Estimates, from a fitted model

# ML-estimated volume per atom [Å³]; ML-estimated total thermal conductivity [W m⁻¹ K⁻¹]; ML-estimated enthalpy of formation [eV/atom]
Sr2AlC 27.0 2.72 -0.20
K3Nb2Ag3Se8 (C2/c, monoclinic) 28.5 0.65 -0.8
B7As2H7C2ICl 13.80 3.59 -0.19
BiTePt (Pca21, orthorhombic) 24.5 13.6 -0.35
NaK4LiSO6 15.70 0.96 -2.0
LiScS1.2Se0.8O8 12.19 2.49 -2.1
Rb2Mg2O3 16.72 2.18 -2.3
Ba8Sm2Sb2Br6O13 21.8 0.91 -2.8
P0.2Nb0.8Te4Cl4O 28.6 0.73 -0.9
RbHoMo2S8 26.0 1.43 -1.0
Ag3Mo2ClO7 15.20 0.67 -1.3
CuIn0.83Zn0.17Se2 23.8 3.07 -0.53
Sc4Al3 20.5 4.05 -0.49
MoH7ON4Cl5 14.35 1.41 -0.46
ZnH4C5N1.6Br0.4O4 10.75 2.38 -0.58
Sr0.9955La0.003Zr0.25Ti0.75O3 12.35 4.27 -3.5